1. Ba2Ca2As2O (space group I4/mmm): ML-HSE06 sub-bandgap reflectance 0.20
2. SrZnTi₂O₆ (space group #63): ML-HSE06 sub-bandgap reflectance 0.12
3. Ga₃Fe₃CuNi₂O₁₂ (space group #2): ML-HSE06 sub-bandgap reflectance 0.13
4. Zn₂BeGeTe₄ (space group #82): ML-r²SCAN and r²SCAN+rVV10 sub-bandgap reflectance 0.29
5. MgIn₃AsSe₄ (space group #1): ML-HSE06 sub-bandgap reflectance 0.19
6. Mg₂WS₄ (space group #14): ML-HSE06 sub-bandgap reflectance 0.21
7. CsUO₃ (space group #161): ML-r²SCAN+U and HSE06 sub-bandgap reflectance 0.12
8. SnVSi₄O₁₁ (space group #33): ML-HSE06 sub-bandgap reflectance 0.057